| Crystal | Space group | Functional | Remark | Result |
|---|---|---|---|---|
| tetragonal Pd$_{6}$RbTe$_{2}$ | #107 | ML-DFT-r2SCAN | - | root mean square (RMS) electron velocity on the Fermi surface 3.63 ×10⁵ m/s |
| AlN (000-1)–Ti$_{3}$Ir interface | - | ML-r²SCAN with HSE06 band edges | this method failed a lab check | hole injection barrier 3.98 eV |